1. TiBaTeO6 in P-31c, No. 163, temperature: 300: ML-DFT-r2SCAN average LTC at room temperature excluding isotope scattering, from r2SCAN Boltzmann transport calculations 4.6 W/m-K
2. BaDyAgSe3 in Cmcm: ML-DFT-HSE06 (remark: 4f levels left out) estimated energy band gap 2.09 eV
3. GaSb/Cd0.0625Zn0.9375Te grown on GaAs(001): ML-HSE06 + spin-orbit coupling (remark: this method failed a lab check) conduction band offset (Zn0.9375Cd0.0625Te relative to GaSb) 0.29 eV
4. Pt5Ni3Ca2 in Ibam, No. 72, (1 0 1) slab: ML-DFT-r2SCAN H adsorption energy (r2SCAN) -0.72 eV